Properties predicted by machine learning for materials that may not exist (not first-principles results).

Calculations on C₁₄H₁₀IN (space group Cc) with ML-r²SCAN+rVV10 yield a formation energy of 0.07 eV/atom.
Calculations on LiFeF₃ (space group Pnma) with ML-r²SCAN+U yield a formation energy of -2.77 eV/atom.
With ML-r²SCAN, we obtain for Ba₂ScIrO₆ (space group Fm-3m) a formation energy of -2.64 eV/atom.
With ML-r²SCANh, we obtain for Li₂₁Sb₇TeS₃₀ (space group C2/c) a formation energy of -0.97 eV/atom.